The following values are all machine-learning estimates of the named functional's results, rather than calculations or measurements. Some random noise has been added.

The estimated HSE06 prediction for the interstitial-to-cluster binding energy of an extra Cl atom between lattice sites added to the vacancy-dopant cluster Al2V in Si (remark: all defects neutral) is 4.0 eV.
For reference, the estimated r²SCAN relaxed work of separation (cost per unit area of detaching the film, with the impurity on the more favourable face) for Sb (0001) on LaGaO3 (120) with 1.80 ML of Cl where the two meet (remark: not checked against measurements) is 0.3 J m-2.
System: a defect pair of a hydrogen interstitial defect and a vanadium interstitial defect in tetragonal GeO2; functional: estimated HSE06; E_bind (neutral defects, energy cost of separating the pair): 0.6 eV.
For the complex formed when Au at an interstitial site joins a single C4V defect in diamond-cubic Ge (Fd-3m, No. 227), estimated HSE06 gives the incremental binding energy (separate cluster and interstitial minus the combined complex, all neutral) as about 3.61 eV.
For Cu (111) in contact with ZrO2-terminated BaZrO3 (001) across an interface containing Cl at 1/2 monolayer coverage (remark: this method failed a lab check: a work of adhesion's change between two substrates), we find the estimated r2SCAN+rVV10 relaxed work of separation (impurity left on the energetically preferred surface) to be 0.5 J m-2.
Note that the estimated HSE06 binding energy Eb (neutral pair from neutral constituents, energy cost of separating the pair) for interstitial N next to Zr in an interstitial position (N_i–Zr_i) in cubic BN (F-43m) is 4.1 eV.
Within the estimated HSE06 approximation, the binding energy (positive if they attract) (between neutral defects) for the (Si_O–Ni_Zn) defect complex in wurtzite ZnO takes the value about 3.85 eV.
